Sulfur incorporated on the phosphorus sublattice (SP) in In₂BaP₂ (P6₃/mmc) (growth conditions giving the lowest defect formation energy) was studied in ML-r2SCAN with HSE06 band edges (remark: further charges may be stable), where its defect formation energy E^f for a mid-gap Fermi level equals 1.29 eV.